ML-r2SCAN predicts that the (010) surface of Fe3Rh3Si2 [Pmn21] has an adsorption energy of Cl by r2SCAN of -1.5 eV. ML-r2SCAN gives the (11-20) surface plane of zirconium nickel antimonide Zr6NiSb2 [#189] an adsorption energy of O by r2SCAN of -3.6 eV. ML-RPBE gives the (10-1) surface of Mg2Ni5O7 [P21] an adsorption energy of OH by RPBE of 1.3 eV. ML-r2SCAN gives ordered Ga0.5Al0.5Ni3(112) [#123] an adsorption energy of HCOO by r2SCAN of -1.9 eV. ML-r2SCAN gives the (100) surface plane of barium lanthanum titanium oxide Ba3LaTiO5 [#62] an adsorption energy of H by r2SCAN of -0.8 eV. ML-r2SCAN gives the (10-10) surface plane of titanium zinc cadmium oxide Ti3Zn9CdO16 [#186] an adsorption energy of O by r2SCAN of 2.7 eV. an ML model of the study of adsorption in HSE06+D4 (starting from r2SCAN's structures) predicts that the (-111) surface plane of vanadium molybdenum oxide V2Mo2O11 [#2] has an adsorption energy of OH by HSE06+D4 of 2.0 eV. ML-RPBE gives ZrTi18Ag3Sn4Pt6(100) [#99] an adsorption energy of COOH by RPBE of -2.3 eV. ML-BEEF-vdW, on RPBE's structures predicts that the (111) surface plane of cadmium lead oxide CdPb6O8 [#225] has an adsorption energy of OOH by BEEF-vdW of 4.0 eV. ML-r2SCAN gives the (131) surface of CaRhGe3 [Cmmm] an adsorption energy of H by r2SCAN of -0.3 eV. ML-r2SCAN predicts that the (100) surface plane of indium niobium oxide InNb3O9 [#4] has an adsorption energy of F by r2SCAN of 1.1 eV. an ML model of the study of adsorption in HSE06 (starting from r2SCAN's structures) gives intermetallic TiNbVIn(112) [#123] an adsorption energy of N by HSE06 of -2.6 eV. ML-RPBE gives the (001) surface plane of silver iron sulfide AgFe2S3 [#64] an adsorption energy of H by RPBE of 0.5 eV. ML-r2SCAN gives Cu2CTe3(10-10) [#143] an adsorption energy of O by r2SCAN of 1.3 eV. an ML model of the study of adsorption in HSE06+D4 (starting from r2SCAN's structures) gives intermetallic Y2Zn2Ru(110) [#127] an adsorption energy of H by HSE06+D4 of -1.1 eV. ML-r2SCAN predicts that intermetallic BaErAl4Au4(01-15) [#166] has an adsorption energy of H by r2SCAN of -0.5 eV.